compound & symmetry & method & result \\
\hline
CaMg$_2$Bi$_2$(0001) (P$\bar{3}$m1)/InGaSb$_2$(001) (P$\bar{4}$m2) [zincblende (100)] heterostructure & - & ML-r²SCAN+rVV10 with HSE06 band edges & barrier height for electrons going from the substrate to the film 0.6 eV \\
Na$_4$Ge$_4$(C$_2$O$_4$)$_3$F$_6$ & P$\bar{1}$, No. 2 & ML-r²SCAN shifted to the HSE06 gap & ideal solar cell efficiency η (thickness L = 0.5 μm, direct absorption) 0 % \\
VFePbO$_5$ & Pnma, No. 62 & ML-r²SCAN+U & maximum on-site magnetic moment 4 μB \\
SnTi2Ni9 & R-3m & ML-r²SCAN & Im ε$_{inter}$ at ħω = 5 eV 7.1 \\